Calculated results with some random noise added

According to approximate HSE06, S on the Si sublattice with substitutional Al on the Si site as its nearest neighbour in c-Si (remark: at or just beyond a band edge in HSE06) has a 0/-1 thermodynamic level below the CBM of -0.19 eV.
According to approximate HSE06, substitutional Y on the Al site and a vacancy on the Al sublattice on neighbouring sites in wurtzite AlN (P63mc) (remark: Y_Al–v_Al can rearrange into a lower defect; v_Al can rearrange into a lower defect) has an association energy for Y_Al(0) + v_Al(0) → Y_Al–v_Al(0) of 0.23 eV.
According to approximate HSE06, a C atom occupying an As site next to the Al vacancy in zinc-blende AlAs (remark: C_As–v_Al(0) can rearrange into a lower defect; C_As–v_Al can rearrange into a lower defect; v_Al(+1) can rearrange into a lower defect; v_Al can rearrange into a lower defect) has an association energy for C_As(-1) + v_Al(+1) → C_As–v_Al(0) of -0.08 eV.
According to approximate r2SCAN, Ar_i^0 in ZrO2 (monoclinic) has a long-range migration barrier (within the (1 0 0) plane) of 2.14 eV.